Values estimated by a neural network for possibly hypothetical materials (not simulated directly)

crystal; space group; method; electron mass (along c) [m_e]
Si8H4N16O2; P2_1/c, no. 14; ML-r²SCAN+rVV10; 0.58
CaLiRbTe2; I-4m2, no. 119; ML-r²SCAN+rVV10; 0.63
ZrInCu6Si3AgTe12; P2_1/m, no. 11; ML-r²SCAN+rVV10; 0.58
Al4Sc2Ba6O15; P2/c, no. 13; ML-r2SCAN; 0.81
NiK4O4; P4_2/nmc, no. 137; ML-r2SCAN; 32
TiGd2O5; Pnma, no. 62; ML-r2SCAN; 5.0
RhNaK2H6; P-3m1, no. 164; ML-r2SCAN; 0.83
Sr2SeS; P4/mmm, no. 123; ML-r²SCAN+rVV10; 0.46
Al2Fe12Te6S9; P-1; ML-r²SCAN+rVV10; 4.1
Ti3Ac2SrO10; Cmcm, no. 63; ML-r2SCAN; 1.02
Y2Ba2Se3SO16; I4mm, no. 107; ML-r²SCAN+U; 0.94
SnCaFr2Te4; I-42m, no. 121; ML-r²SCAN+rVV10; 0.54